Approximate values from a learned model for known or invented materials

Crystal; Space group; Theory; Interband imaginary permittivity ε″ at 2 eV
Mg₂MoSi; Cmcm, #63; ML-r²SCAN; 18.1
Sc₅Ga₂P₅; C2/m, #12; ML-r²SCAN; 14.6
Pt₃Ga₂Si₄; Pm3̄m, #221; ML-r²SCAN; 9.9
SrRh₄Zn₈; I4/mmm, #139; ML-r²SCAN; 9.9
Ca10Y4Ga5Bi3; C2/c; ML-r²SCAN; 15.6
Er9Ta3Ag3WC5; I4/mcm; ML-r²SCAN; 15.6
Pt₂Mg; Cmcm, #63; ML-r²SCAN; 21.5
NiAu₃Ag₃Sn₃; P3m1, #156; ML-r²SCAN; 19.1
LaBa2Cu6; P6/mmm; ML-r²SCAN; 9.9
Y3IrPt2In3; P-62m; ML-r²SCAN; 13.1
Sc₃Ti₄Al₃P₂Ru₄; Cm, #8; ML-r²SCAN; 23.1
OZnGa; P6̄2c, #190; ML-r²SCAN; 12.6